Estimates, from a fitted model

For each compound: ML-estimated Debye θ [K]; ML-estimated polycrystalline bulk modulus [GPa]; ML-estimated atomic volume [Å³]
V3Ni7, 480 200 11.44
BeCo2Te8Mo4, 190 49 22.6
Ba0.92Ni4Sb3.5Ge8.5, 320 100 19.05
Ca0.97Sr0.03Cu1.86P2 (I4/mmm), 350 90 15.97
Os0.94Ru0.06, 470 400 13.99
Hf3Fe7, 380 160 14.20
PtTbSi2 (Immm, no. 71), 350 140 17.69
Bi3Mn2Sr2, 170 38 30.6
NdSr, 150 19 43.7
MgNiS2, 410 71 15.96
cobaltic chloride (R-3c, no. 167), 250 28 21.0
LiEu2Bi4BPt9, 160 130 19.30
Sb1.84Sn0.16Rh3.5Te2, 240 120 19.52
Mn2Li, 400 66 14.09
DyGePd2, 230 120 17.75
Fe2MnP2, 480 140 11.95
FeNi4Zn3, 370 150 12.02
Yb2Ga9.98Al0.02Ru3, 300 120 16.44
GeMgTe2, 220 37 27.2
CoAl2, 580 130 13.65
Pr1.1Eu2.9In3Ge4, 210 49 25.3
Nb4EuGe12, 380 120 17.61
Sr8Ga7.8Si38.2, 420 74 20.2
Ni0.51Co0.34V2Se4 (C2/m, no. 12), 270 80 18.10